# ML estimates for possibly hypothetical materials (not calculations)

At the ML-HSE06 level, Er3B5O12 (Pmna) (remark: 4f levels left out) shows a predicted band-gap energy of 7.29 eV. According to ML-r2SCAN+rVV10, K3CrAs2Se3S3 (Cc) has a CBM effective mass of 2.08 m₀. At the ML-r2SCAN level, Na3Nb3TeO12 (R3) shows a static dielectric constant of 36.2. According to ML-r2SCAN, Na2Cu4AgP9 (P1) has a high-frequency dielectric constant ε∞ (r2SCAN) of 11.5. At the ML-HSE06 level, the (100) surface of CaLaTaO5 (Pbca) (from the bulk band edges) shows an ionization energy of 6.44 eV. At the ML-PBEsol level, Ni32TeAu7 (I4/m) shows an intrinsic resistivity at 300 K of 7.8 μΩ-cm. According to ML-r2SCAN, amorphous Al0.36Si0.34B0.3O0.906N0.509 (remark: a learned potential made the glass) has a dielectric constant κ (static) of 6.57. At the ML-r2SCAN+rVV10 level, a Li2PdO2(011)/K3As(0001) junction (remark: this method failed a lab check) shows a W_sep of 0.70 J/m^2.